crystal & symmetry & system & theory & result \\
\hline
orthorhombic vanadium(III) oxide chloride & Pmmn & at 300 K & ML-r2SCAN+U+rVV10 & median lifetime (heat carriers) 11.0 ps \\
orthorhombic NiSn$_{2}$O$_{5}$ & Cmcm & - & ML-r2SCAN+U & mean sound speed 3.67 km/s \\
Ti6Zn3GeRh3 & I4/mmm & - & ML-r2SCAN meta-GGA & permittivity at 633 nm (ε2) 21.9 \\
cubic TaN(100)/orthorhombic Ge$_{2}$ON$_{2}$(110) & - & - & ML-r2SCAN+rVV10 & interface dipole -1.68 eV \\